Values estimated by a neural network for real and hypothetical materials:

When monolayer antimonene on IrO2(110) is calculated with ML-r2SCAN+rVV10, the unrelaxed work of adhesion is 2.4 J m⁻².